Calculated results with some random noise added

Task: estimate the approximate hybrid DFT (HSE06) result for substitutional Sc on the Hf site neighboring a H interstitial defect in monoclinic HfO$_2$ [P2$_1$/c, monoclinic].
Answer: pair binding energy (energy cost of separating the pair) for ($\mathrm{Sc_{Hf}}$–$\mathrm{H_{i}}$)$^{2-}$ from $\mathrm{Sc_{Hf}}^{-}$ + $\mathrm{H_{i}}^{-}$ -0.18 eV

Task: estimate the approximate hybrid DFT (HSE06) result for substitutional Be on the Ga site neighboring substitutional In on the Ga site in GaN.
Answer: pair binding energy (energy cost of separating the pair) for ($\mathrm{Be_{Ga}}$–$\mathrm{In_{Ga}}$)$^{-}$ from $\mathrm{Be_{Ga}}^{-}$ + $\mathrm{In_{Ga}}^{0}$ -0.42 eV

Task: estimate the approximate hybrid DFT (HSE06) result for substitutional La on the Zr site neighboring substitutional Mg on the Zr site in monoclinic ZrO$_2$.
Answer: pair binding energy (energy cost of separating the pair) for ($\mathrm{La_{Zr}}$–$\mathrm{Mg_{Zr}}$)$^{3-}$ from $\mathrm{La_{Zr}}^{-}$ + $\mathrm{Mg_{Zr}}^{2-}$ -0.25 eV